# Values estimated by a neural network for possibly hypothetical materials (not calculations)

bilayer ScAgP2S6 was studied in ML-r2SCAN+rVV10 (remark: this method failed a lab check), where its W_sep equals 0.242 J m-2. Within ML-r2SCAN+rVV10, a two-layer Ge2CSe2 slab (remark: this method failed a lab check) is found to have a W_sep of 0.293 J m-2.